Estimates for ideal, clean interfaces

| Formula | Theory | Remark | Ideal work of separation [J/m²] |
|---|---|---|---|
| Cu(111) bonded to TiAl-terminated antiperovskite-type Ti₃AlN(001) | estimated r²SCAN+rVV10 | this method has passed no lab check, and failed one on pairs that react | 3.1 |
| PrMg₂(111) (Fd-3m) grown on Co(100) (Fm-3m) | estimated r²SCAN+rVV10 | - | 3.2 |
| Cr(110) bonded to FeSi-type CoSi(001) | estimated r²SCAN+rVV10 | this method has passed no lab check, and failed one on pairs that react | 4.09 |
| P63/mmc Ru(10-11) on Fm-3m HoS(100) | estimated r²SCAN+rVV10 | - | 2.6 |